Rough figures, taken from calculations and perturbed at random.

For a Hg$_{0.25}$Cd$_{0.75}$S$_{0.875}$Se$_{0.125}$/Hg$_{x}$Cd$_{1-x}$S (x = 0.25) heterostructure grown on InP(001), the hole barrier from the first layer into the second expected from approximate HSE06+SOC is about 0.25 eV.
The approximate HSE06+SOC data give the hole barrier from the first layer into the second for an In$_{x}$Ga$_{1-x}$P (x = 0.375)/Al$_{x}$Ga$_{1-x}$As (x = 0.625) heterostructure grown on GaAs(001) as about 0.0 eV.
Note on Si0.90625Ge0.0625Sn0.03125/Si0.78125Ge0.21875 on Si0.75Ge0.25(001): hole barrier from the first layer into the second with approximate HSE06+SOC is about 0.00 eV.
If approximate dielectric-dependent hybrid+SOC is used for KNb0.25Sb0.75O3/LaGaO3 on SrTiO3(001), the resulting hole barrier from the first layer into the second is -0.71 eV.
The entry for AlSb/InAs0.875Sb0.125 on InAs(110) records the approximate HSE06+SOC hole barrier from the first layer into the second as 0.13 eV.
Here the hole barrier from the first layer into the second for an In$_{0.6875}$Al$_{0.3125}$As$_{0.5625}$P$_{0.4375}$/In$_{0.625}$Al$_{0.375}$As$_{0.75}$P$_{0.25}$ heterostructure grown on InP(001) is given by approximate HSE06+SOC as about 0.08 eV.
The approximate dielectric-dependent hybrid+SOC value of the hole barrier from the first layer into the second for a La$_{x}$Bi$_{1-x}$ScO$_{3}$ (x = 0.5)/BaTi$_{x}$Ge$_{1-x}$O$_{3}$ (x = 0.25) heterostructure grown on BaTi$_{0.25}$Ge$_{0.75}$O$_{3}$(001) is about 1.37 eV.
System: an Al$_{x}$Ga$_{1-x}$Sb (x = 0.4375)/GaSb heterostructure grown on InAs(001); functional: approximate HSE06+SOC; hole barrier from the first layer into the second: about -0.19 eV.
In the case of a β-(Al$_{x}$Ga$_{1-x}$)$_{2}$O$_{3}$ (x = 0.25)/β-(Al$_{x}$Ga$_{1-x}$)$_{2}$O$_{3}$ (x = 0.75) heterostructure grown on β-Al$_{1.5}$Ga$_{0.5}$O$_{3}$($\bar{2}$01) (remark: this method failed a lab check: barrier for holes), the hole barrier from the first layer into the second from approximate dielectric-dependent hybrid+SOC is 0.14 eV.
With approximate HSE06+SOC, the hole barrier from the first layer into the second for an AlP$_{1-x}$Sb$_{x}$ (x = 0.3125)/GaAs heterostructure grown on GaAs(001) is -0.18 eV.
